Surrogate-model predictions

Q: What does estimated HSE06 give for the La$_{Ga}$-As$_{N}$ associate in wurtzite GaN (No. 186)?
A: The association energy for As$_{N}$[+] + La$_{Ga}$[+] + h⁺ ⇌ (As$_{N}$–La$_{Ga}$)[3+] (positive if bound) is 0.44 eV.